Formula & Method & Remark & Work per unit area to separate the interface into two free surfaces [J/m2] \\
\hline
Fd-3m LiGa(110) on P63/mmc InGaO3(0001) & ML-r2SCAN+rVV10 & this method failed a lab check & 1.78 \\
I41/amd MoB(001) on Immm RbO(011) & ML-r2SCAN+rVV10 & this method failed a lab check & 0.47 \\